Task: estimate the ML-r2SCAN+U result for LaBiFe2O6 (space group R3).
Answer: electron effective mass 5 m_e

Task: estimate the ML-HSE06 hybrid DFT result for the (112) surface of Ba9Bi3B3Sb4S27 (space group P-1) (from the bulk band edges).
Answer: ionization potential 5.5 eV

Task: estimate the ML-r2SCAN meta-GGA result for the (100) surface plane of Pr3Au4Si4 (space group Immm).
Answer: work function 3.9 eV

Task: estimate the ML-HSE06 with spin–orbit coupling result for Si0.96875Sn0.03125/In0.0625Al0.1875Ga0.75As0.625P0.375 on GaAs(001) (remark: this method failed a lab check).
Answer: electron barrier from the first layer into the second 0.8 eV

Task: estimate the ML-r2SCAN meta-GGA result for the (210) surface of Li4Ta3Mo4Re3B16 (space group Amm2).
Answer: work function 4.3 eV

Task: estimate the ML-r2SCAN with HSE06 band edges result for a LaS/Si (110) Schottky junction, with Se segregated at the interface (remark: this method failed a lab check).
Answer: electron barrier 0.6 eV

Q: What does ML-HSE06 hybrid DFT give for a vanadium dopant on a Ga site in ordered Ga0.5Al0.5As (space group I-42d) (remark: further charges may be stable)?
A: The transition level above valence band (0/-1) is 1.5 eV.

Task: estimate the ML-r2SCAN meta-GGA result for Sr3P2 (space group Ia-3) (evaluated at temperature T = 300 K).
Answer: isotopically pure lattice thermal conductivity 3.1 W/(m K)

Q: What does ML-HSE06 hybrid DFT give for KNaMgCdCu2Te4 (space group P2/m)?
A: The electronic permittivity is 6.3.

Q: What does ML-r2SCAN meta-GGA give for Fe–Ni–B glass (80 at.% Fe, 4 at.% Ni and 16 at.% B) (remark: a learned potential made the glass; the modulus is about 15% above a fully relaxed glass's)?
A: The Young's modulus is 165 GPa.

Task: estimate the ML-r2SCAN+rVV10 result for C16H11NO3 (space group P-1).
Answer: shear modulus 6 GPa

Q: What does ML-r2SCAN meta-GGA give for ZnBe15O16 (space group P3m1)?
A: The static dielectric constant is 7.